{"compound": "Os (0001)/Si2N2O (110) (sinoite type) stack", "method": "ML-r2SCAN+rVV10 with HSE06 band edges", "electron Schottky barrier [eV]": 4.31}
{"compound": "RbAu", "space_group": "Fm-3m", "system": "(110) surface", "method": "ML-r²SCAN", "surface energy [J/m2]": 0.15}
{"compound": "TiH2 in contact with AlGaN2 (000-1)", "method": "ML-r2SCAN with HSE06 band edges", "remark": "this method failed a lab check", "electron Schottky barrier [eV]": 1.38}
{"compound": "orthorhombic Y2O2(CO3)", "space_group": "Cmcm", "method": "ML-r²SCAN", "m_e* [m0]": 1.31}
{"compound": "Al (100) (Fm-3m) on top of W (110) (Im-3m)", "method": "ML-r2SCAN+rVV10", "remark": "this method failed a lab check", "interfacial work of separation [J/m2]": 4.30}
{"compound": "Ti2CO2", "space_group": "Pnnm", "system": "(011) surface", "method": "ML-r²SCAN", "workfunction [eV]": 4.75}
{"compound": "Ti3Ga gate on SiO2", "method": "ML-r²SCAN", "remark": "a learned potential made the glass; this method failed a lab check", "effective metal work function [eV]": 3.96}
{"compound": "Pd(NO3)2", "space_group": "P21/c", "method": "ML-r²SCAN", "electronic part of the relative permittivity (ε_el)": 3.64}
{"compound": "ZnSe1−xTex (x = 0.5625)–ZnxMg1−xTe (x = 0.5) heterointerface on a (001) In0.6875Ga0.3125As substrate", "method": "ML-HSE06 + spin-orbit coupling", "remark": "this method failed a lab check", "hole barrier from the first layer into the second layer [eV]": -0.08}
{"compound": "amorphous La18.1Si17.3Y5.8O35.3N23.5", "method": "an ML model of a learned potential", "ρ [g/cm^3]": 4.98}
{"compound": "1L antimonene in contact with Ir (111)", "method": "ML-r2SCAN+rVV10 with HSE06 band edges", "remark": "this method failed a lab check", "electron Schottky barrier [eV]": 0.98}
{"compound": "TiRu (110) (Pm-3m) on top of CuSbS2 (001) (Pnma)", "method": "ML-r2SCAN+rVV10", "remark": "this method failed a lab check", "interfacial work of separation [J/m2]": 2.67}
{"compound": "monoclinic LiCu3MgSi2S7", "space_group": "Cc", "system": "(010) surface plane", "method": "ML-r²SCAN", "ionisation energy [eV]": 4.94}
{"compound": "AgZn2BS4", "space_group": "Pmc21", "method": "ML-HSE06", "heat of formation [eV atom⁻¹]": -0.66}
{"compound": "AuCu3 in contact with 4H-SiC (000-1)", "method": "ML-r2SCAN with HSE06 band edges", "remark": "this method failed a lab check", "electron Schottky barrier [eV]": 1.39}
{"compound": "CaMg2Sb2 (10-11) (P-3m1) covered by LiF (100) (Fm-3m)", "method": "ML-r2SCAN+rVV10 with HSE06 band edges", "hole barrier from the film into the substrate [eV]": -6.85}